ML-r²SCAN with HSE06's shift gives amorphous B49Si43Al8 oxynitride with 23% N (remark: a learned potential made the glass; this method failed a lab check) a predicted Tauc gap of 5.67 eV. ML-r²SCAN with HSE06's shift gives amorphous Si62B31Sr7 oxide (remark: a learned potential made the glass; this method failed a lab check) a predicted Tauc gap of 7.40 eV. ML-r²SCAN with HSE06's shift predicts that amorphous Ta2O5-ZrO2-Bi2O3 (39.6 mol% Ta2O5 and 4.3 mol% Bi2O3, balance ZrO2) (remark: a learned potential made the glass; this method failed a lab check) has a predicted Tauc gap of 4.63 eV. ML-r²SCAN with HSE06's shift gives amorphous N65B35 oxide (remark: a learned potential made the glass; this method failed a lab check) a predicted Tauc gap of 4.53 eV. ML-r²SCAN with HSE06's shift predicts that amorphous HfO2-SiO2-La2O3 (39.8 mol% SiO2 and 13.6 mol% La2O3, balance HfO2) (remark: a learned potential made the glass; this method failed a lab check) has a predicted Tauc gap of 5.95 eV. ML-r²SCAN with HSE06's shift gives amorphous La2O3-Al2O3-Nb2O5 (35 mol% Al2O3 and 6 mol% Nb2O5, balance La2O3) (remark: a learned potential made the glass; this method failed a lab check) a predicted Tauc gap of 4.98 eV. ML-r²SCAN with HSE06's shift gives amorphous B0.62Si0.38O0.95N0.49 (remark: a learned potential made the glass; this method failed a lab check) a predicted Tauc gap of 5.26 eV. ML-r²SCAN with HSE06's shift predicts that amorphous TeO2-CaO (32 mol% CaO, balance TeO2) (remark: a learned potential made the glass; this method failed a lab check) has a predicted Tauc gap of 3.79 eV.